Surrogate-model predictions

hexagonal Al₅C₃N (0001)/tetragonal AgGaTe₂ (103) interface | ML-r2SCAN+rVV10 | ideal work of separation 0.5 J m-2
orthorhombic ZrPtGe (001)/cubic YNi₂ (111) interface | ML-r2SCAN+rVV10 | ideal work of separation 3.4 J m-2
InSe (0001) [P6₃/mmc]/tetragonal Sr₄P₂O (110) interface | ML-r2SCAN+rVV10 | ideal work of separation 0.5 J m-2
Cmcm SrSn(111) on I4/mmm WSi2(001) | ML-r2SCAN+rVV10 | ideal work of separation 1.7 J m-2
trigonal HfTe₂ (0001)/cubic LuRh₂ (111) interface | ML-r2SCAN+rVV10 | ideal work of separation 1.5 J m-2
hexagonal WC (101̄0)/cubic ScF₃ (100) interface | ML-r2SCAN+rVV10 (remark: this method failed a lab check: work of separation) | ideal work of separation 0.4 J m-2
Zr (0001)/BaO (001) | ML-r2SCAN+rVV10 (remark: this method failed a lab check: a work of adhesion's change between two substrates) | ideal work of separation 1.6 J m-2
Pm-3m VIr3(100) on P63/mmc Ru(10-10) | ML-r2SCAN+rVV10 | ideal work of separation 6 J m-2
cubic ScPt₃ (110)/tetragonal CoPt (001) interface | ML-r2SCAN+rVV10 | ideal work of separation 4.4 J m-2
cubic CdTe (111)A/rhombohedral La₂GeI₂ (0001) interface | ML-r2SCAN+rVV10 | ideal work of separation 0.2 J m-2
cubic Cr (100)/orthorhombic InPO₄ (011) interface | ML-r2SCAN+rVV10 (remark: this method failed a lab check: work of separation) | ideal work of separation 2 J m-2
tetragonal BaWO₄ (001)/orthorhombic BaTiO₃ (100) interface | ML-r2SCAN+rVV10 | ideal work of separation 1.2 J m-2
hexagonal CrSb (101̄0)/hexagonal InGaO₃ (112̄0) interface | ML-r2SCAN+rVV10 (remark: this method failed a lab check: work of separation) | ideal work of separation 1.1 J m-2
tetragonal CuAu (001)/hexagonal SrAs (101̄0) interface | ML-r2SCAN+rVV10 (remark: this method failed a lab check: work of separation) | ideal work of separation 1.9 J m-2
F-43m GaSb(111)A on P63/mmc Li3P(10-10) | ML-r2SCAN+rVV10 | ideal work of separation 1 J m-2
Ce(111) on C-ended WC(0001) (tungsten carbide structure) | ML-r2SCAN+rVV10 (remark: this method has passed no lab check, and failed one on pairs that react) | ideal work of separation 6.2 J m-2